Estimated by a model fitted to DFT

At the surrogate r2SCAN level, the Ni interstitial with charge +1 in MoS2 (bulk 2H) shows a migration barrier of 0.74 eV.
At the ML-estimated HSE06 level, an interstitial K atom immediately neighbouring the Co interstitial in zinc-blende SiGe (space group F-43m) (an ordered alloy) shows a binding energy (positive if they attract) (Co_i(0) + K_i(+1) → Co_i–K_i(+1)) of 0.11 eV.
According to ML-HSE06, carbon on the hafnium site paired with an indium atom occupying a hafnium site in m-HfO2 (remark: shallow levels aren't counted) has a 0/-1 thermodynamic level (from VBM) of 1.16 eV.
At the ML-predicted HSE06 level, a complex of silver substituting for aluminum and arsenic on the nitrogen site in wurtzite AlN (space group P63mc) shows a charge-conserving binding energy for Ag_Al(+1) + As_N(+2) → Ag_Al–As_N(+3) of 3.46 eV.